According to ML-HSE06, NaLa2 in P41212 has a predicted energy band gap of 0.00 eV.
According to ML-HSE06, Zr<sub>3</sub>WC<sub>2</sub>O<sub>13</sub> in P2<sub>1</sub>/c has a predicted energy band gap of 4.68 eV.
According to ML-HSE06, Ba<sub>3</sub>SrLi<sub>2</sub>SiC<sub>18</sub> in Pmmn has a predicted energy band gap of 0.00 eV.
According to ML-DD-r2SCANH with spin-orbit coupling, B<sub>7</sub>S<sub>10</sub> in R32 has a predicted energy band gap of 3.95 eV.
According to ML-HSE06, Si2Hg2Te3SeS3 in P-1 has a predicted energy band gap of 1.40 eV.
At the ML-HSE06 level, PbSnF4 in P4/nmm shows a predicted energy band gap of 4.31 eV.
At the ML-HSE06 level, KAl<sub>3</sub>SnP<sub>4</sub> in R3m shows a predicted energy band gap of 1.52 eV.
According to ML-HSE06, KTl<sub>2</sub>Sc<sub>3</sub>F<sub>12</sub> in R-3m has a predicted energy band gap of 6.59 eV.
At the ML-HSE06 level, ordered BiSb<sub>1.5</sub>P<sub>1.5</sub> in P-1 shows a predicted energy band gap of 0.00 eV.
At the ML-HSE06 level, AgCuCdSiSe<sub>4</sub> in Pc shows a predicted energy band gap of 1.63 eV.
According to ML-HSE06, PtIr in Pnma has a predicted energy band gap of 0.00 eV.
According to ML-HSE06, Na4Tl3Cl8 in C2/m has a predicted energy band gap of 0.10 eV.
At the ML-evGW0 level, Ge2ON2 in Cmc21 shows a predicted energy band gap of 5.50 eV.
At the ML-HSE06 level, C<sub>6</sub>H<sub>15</sub>ClN<sub>2</sub>S in I4/mmm shows a predicted energy band gap of 4.85 eV.
At the ML-HSE06 level, La<sub>11</sub>Se<sub>8</sub>S<sub>8</sub> in P-4 shows a predicted energy band gap of 0.00 eV.
At the ML-PBE0 level, Sr<sub>16</sub>PdSn<sub>7</sub>O<sub>32</sub> in C222<sub>1</sub> shows a predicted energy band gap of 4.42 eV.